melt-quenched amorphous In0.37Si0.27Sn0.23Ga0.13O1.75 was studied in ML-r²SCAN+rVV10 (remark: a learned potential made the glass), where its Young's modulus equals 99 GPa.
Within ML-r²SCAN+rVV10, amorphous Sb43S36Se21 (remark: a learned potential made the glass) is found to have a Young's modulus of 19.7 GPa.
Within ML-r²SCAN+rVV10, melt-quenched amorphous GaInSnOx (Ga:In:Sn = 63:28:9) (remark: a learned potential made the glass) is found to have a Young's modulus of 118 GPa.
Within ML-r²SCAN+rVV10, amorphous Cr59B41 at 2.167 g/cm³ (remark: a learned potential made the glass) is found to have a Young's modulus of 262 GPa.
melt-quenched amorphous Hf0.54Sc0.24Al0.13La0.09O1.77 was studied in ML-r²SCAN+rVV10 (remark: a learned potential made the glass), where its Young's modulus equals 137 GPa.
a-In0.67Ge0.31P0.02 was studied in ML-r²SCAN+rVV10 (remark: a learned potential made the glass), where its Young's modulus equals 45.4 GPa.
Within ML-r²SCAN+rVV10, melt-quenched amorphous Si0.51N0.31H0.1Nb0.08 (2.537 g/cm3) (remark: a learned potential made the glass) is found to have a Young's modulus of 153 GPa.
Within ML-r²SCAN+rVV10, melt-quenched amorphous Hf0.6H0.25Ti0.15 (1.966 g/cm3) (remark: a learned potential made the glass) is found to have a Young's modulus of 95 GPa.
amorphous Ti83Te11Nb6 oxide was studied in ML-r²SCAN+rVV10 (remark: a learned potential made the glass), where its Young's modulus equals 105 GPa.
Within ML-r²SCAN+rVV10, melt-quenched amorphous La0.35Ti0.31Sr0.2Al0.14O1.55 (remark: a learned potential made the glass) is found to have a Young's modulus of 82 GPa.
Within ML-r²SCAN+rVV10, amorphous Al57Hf22Mo21 oxide (remark: a learned potential made the glass) is found to have a Young's modulus of 124 GPa.
Within ML-r²SCAN+rVV10, amorphous Sb19Se75Zr6 (remark: a learned potential made the glass) is found to have a Young's modulus of 18.5 GPa.